Machine-learning estimates, not calculations

- ferroelectric orthorhombic HfO$_2$, N$_{i}$–Ta$_{Hf}$ center: surrogate DFT-HSE06 binding energy of the complex (> 0 is attractive) for E$_F$ = E$_v$ + E$_g$/2 0.52 eV
- corundum Al$_2$O$_3$ (R$\bar{3}$c), migration of the S interstitial, neutral charge state: surrogate DFT-HSE06 migration barrier 1.53 eV
- monoclinic ZrO$_2$, Co$_{i}$–W$_{Zr}$ center: estimated DFT-HSE06 binding energy of the complex (> 0 is attractive) for W$_{Zr}^{+2}$ + Co$_{i}^{+2}$ → (W$_{Zr}$–Co$_{i}$)$^{+4}$ -0.61 eV
- rutile TiO2 (P42/mnm), P on O's site next to interstitial Ni: estimated DFT-HSE06 binding energy of the complex (> 0 is attractive) for neutral defects 1.43 eV
- quartz (SiO$_2$) (P3$_2$21), Si$_{i}$–Hf$_{Si}$ center: estimated DFT-HSE06 (remark: shallow levels aren't counted) charge-state transition level (-1/0) referenced to the VBM 6.18 eV
- wurtzite BeO (P6$_3$mc), migration of the Zr interstitial, 4+ charge state: ML-predicted DFT-r2SCAN migration barrier 2.63 eV
- 4H-SiC (P63mc), Cl on C's site next to Ga on C's site: ML-estimated DFT-HSE06 binding energy of the complex (> 0 is attractive) for Cl$_{C}^{+2}$ + Ga$_{C}^{-1}$ → (Cl$_{C}$–Ga$_{C}$)$^{+1}$ 1.09 eV
- bixbyite In$_2$O$_3$, S$_{O}$–Mg$_{In}$ center: ML-DFT-HSE06 binding energy of the complex (> 0 is attractive) for Mg$_{In}^{-1}$ + S$_{O}^{+4}$ → (Mg$_{In}$–S$_{O}$)$^{+3}$ 2.6 eV
- zinc-blende ZnS, F$_{i}$–Zr$_{Zn}$ center: surrogate DFT-HSE06 binding energy of the complex (> 0 is attractive) for E$_F$ = E$_v$ + E$_g$/2 1.25 eV
- diamond-cubic Ge (Fd-3m), interstitial Be next to interstitial Cr: surrogate DFT-HSE06 binding energy of the complex (> 0 is attractive) for Be$_{i}^{0}$ + Cr$_{i}^{0}$ → (Be$_{i}$–Cr$_{i}$)$^{0}$ 1.07 eV
- ordered ferroelectric HfZrO$_4$ (Pc), migration of the Cu interstitial, 2+ charge state: ML-DFT-HSE06 migration barrier 1.76 eV
- GaAs, migration of the Si$_{As}$–Vac$_{As}$ pair, 2- charge state: surrogate DFT-r2SCAN migration barrier 2.75 eV
- orthorhombic YF$_3$ (Pnma), migration of the Cu interstitial, 2+ charge state: ML-DFT-r2SCAN migration barrier 1.54 eV
- GaN, Si$_{N}$–Nb$_{Ga}$ center: surrogate DFT-HSE06 binding energy of the complex (> 0 is attractive) for Nb$_{Ga}^{+1}$ + Si$_{N}^{-1}$ → (Nb$_{Ga}$–Si$_{N}$)$^{0}$ 1.03 eV
- ZnO (P63mc), As migration by the vacancy mechanism, wurtzite, on O's site, paired with a vacancy of O, charge +1: surrogate DFT-r2SCAN migration barrier 1.87 eV
- sphalerite zinc telluride, B incorporated on the Zn sublattice adjacent to a Mn interstitial: ML-predicted DFT-HSE06 (remark: shallow levels aren't counted) charge-state transition level (-1/0) referenced to the VBM 2.15 eV